According to ML-r2SCAN+rVV10 with HSE06 band edges, Ni(111) on LiGaO2(100) (β-NaFeO2 structure) has an electron barrier of 1.85 eV.
According to ML-r2SCAN+rVV10 with HSE06 band edges, Au(001)/YTaO₄(1̄11) (M′-fergusonite type) has an electron barrier of 2.30 eV.